Estimated by a model fitted to DFT

According to estimated r2SCAN+rVV10, P4/nmm InBi(102) on Fd-3m C(110) (remark: this method failed a lab check: work of separation) has a work per unit area to separate the interface into two free surfaces of 1.56 J/m².

At the estimated r2SCAN+rVV10 level, the Sc(0001)–TaC(110) interface (remark: this method has passed no lab check, and failed one on pairs that react) shows a reversible work per unit area to separate the interface into two free surfaces of 5.03 J/m².